Task: estimate the ML-r²SCAN+rVV10 result for the Re(0001)–C54-structured TiSi2(111) interface (remark: this method failed a lab check).
Answer: work of separation 4.1 J m⁻²

Q: What does ML-r²SCAN+rVV10 give for the La(111)–WSi2(110) interface (remark: this method failed a lab check)?
A: The work of separation is 3.0 J m⁻².

Q: What does ML-r²SCAN+rVV10 give for the Ta(110)–Mo-ended MoC(0001) interface (remark: this method failed a lab check)?
A: The work of separation is 5.3 J m⁻².

Q: What does ML-r²SCAN+rVV10 give for the CuZn(110)–MoSi2(101) interface (remark: this method failed a lab check)?
A: The work of separation is 2.9 J m⁻².

Q: What does ML-r²SCAN+rVV10 give for In(101) on VN(001) (rock salt structure) (remark: this method failed a lab check)?
A: The work of separation is 1.0 J m⁻².

Task: estimate the ML-r²SCAN+rVV10 result for the Ta(110)–Mo2N(101) interface (remark: this method failed a lab check).
Answer: work of separation 4.9 J m⁻²

Task: estimate the ML-r²SCAN+rVV10 result for the Co(0001)–Mo-ended MoC(0001) interface (remark: this method failed a lab check).
Answer: work of separation 4.9 J m⁻²

Q: What does ML-r²SCAN+rVV10 give for the CuPd(110)–β-silicon nitride-structured Si3N4(0001) interface (remark: this method failed a lab check)?
A: The work of separation is 2.1 J m⁻².

Q: What does ML-r²SCAN+rVV10 give for the Sb(0001)–TiSi-ended Ti5Si3(0001) interface (remark: this method failed a lab check)?
A: The work of separation is 1.4 J m⁻².

Q: What does ML-r²SCAN+rVV10 give for Pt(001) on IrSi(011) (MnP structure) (remark: this method failed a lab check)?
A: The work of separation is 4.1 J m⁻².

Task: estimate the ML-r²SCAN+rVV10 result for the Y(0001)–TiN(001) interface (remark: this method failed a lab check).
Answer: work of separation 2.3 J m⁻²

Q: What does ML-r²SCAN+rVV10 give for Ba(110) on Al-ended Ti2AlC(0001) (211 MAX structure) (remark: this method failed a lab check)?
A: The work of separation is 1.5 J m⁻².

Task: estimate the ML-r²SCAN+rVV10 result for Pd(111) on ScB2(10−11) (aluminium diboride structure) (remark: this method failed a lab check).
Answer: work of separation 4.1 J m⁻²

Q: What does ML-r²SCAN+rVV10 give for the Re(0001)–YAlO3(100) interface (remark: this method failed a lab check)?
A: The work of separation is 1.6 J m⁻².

Q: What does ML-r²SCAN+rVV10 give for Mo(110) on W2B(101) (CuAl2 structure) (remark: this method failed a lab check)?
A: The work of separation is 5.4 J m⁻².

Task: estimate the ML-r²SCAN+rVV10 result for Cu(111) on SrSnO3(001) (orthorhombic perovskite structure) (remark: this method failed a lab check).
Answer: work of separation 1.5 J m⁻²